# Approximate values from a learned model for possibly hypothetical materials (not first-principles results)

Calculations on CoCrV6 (Cmmm) with ML-r2SCAN yield a formation energy per atom of -0.03 eV/atom.